Values estimated by a neural network for materials that may not exist (not simulated directly).

When orthorhombic SrCaMgSi₂O₇ in Cmm2, #35 is calculated with ML-DFT-r2SCAN, the hole effective mass is 5.5 m_e. When triclinic C₁₆H₂₀N₂O₈ in P-1, #2 is calculated with ML-r2SCAN+rVV10, the hole effective mass is 9.2 m_e. We ran ML-DFT-r2SCAN on Cd2InNbO6 in C2/c and found that its hole effective mass is 3.14 m_e. When Si4C4O in P-3m1 is calculated with ML-DFT-r2SCAN, the hole effective mass is 0.83 m_e. We ran ML-DFT-r2SCAN on triclinic Al₁₅Si₈SbSe₈ in P-1, #2 and found that its hole effective mass is 0.85 m_e. We ran ML-DFT-r2SCAN on monoclinic HfCrWO₈ in P2₁/c, #14 and found that its hole effective mass is 8.2 m_e. We ran ML-r2SCAN+rVV10 on triclinic Ca₂Ti₂O₅Cl₂ in P-1, #2 and found that its hole effective mass is 3.3 m_e. We ran ML-DFT-r2SCAN on orthorhombic NaPtRhO₄ in Pmmn, #59 and found that its hole effective mass is 3.8 m_e. We ran ML-DFT-r2SCAN on rhombohedral BaPt(CrO₃)₂ in R-3, #148 and found that its hole effective mass is 5.3 m_e. We ran ML-r2SCAN+rVV10 on triclinic Ba₃Y₆Mg₄Si₄C₄O₁₆ in P-1, #2 and found that its hole effective mass is 1.93 m_e. We ran ML-r2SCAN+rVV10 on hexagonal Nd₃CuGeSe₇ in P6₃, #173 and found that its hole effective mass is 1.03 m_e. We ran ML-r2SCAN+rVV10 on triclinic C₁₆H₁₂N₈S₂ in P-1, #2 and found that its hole effective mass is 5.7 m_e. We ran ML-DFT-r2SCAN on orthorhombic AlCrSe₃ in Pnma, #62 and found that its hole effective mass is 1.94 m_e. When orthorhombic Cs₂Na₄Tl₂Br₉Cl₃ in C222₁, #20 is calculated with ML-r2SCAN+rVV10, the hole effective mass is 3.9 m_e. When orthorhombic CsHgBi in Cmcm, #63 is calculated with ML-DFT-r2SCAN, the hole effective mass is 0.53 m_e. When monoclinic Ba₃Sc₂(PO₄)₄ in P2₁/c, #14 is calculated with ML-DFT-r2SCAN, the hole effective mass is 15.2 m_e.